tetragonal SrMoO4 (strontium molybdate(VI)) (#88) | ML-DD-RSH-CAM with spin-orbit coupling | estimated band gap: 7.05 eV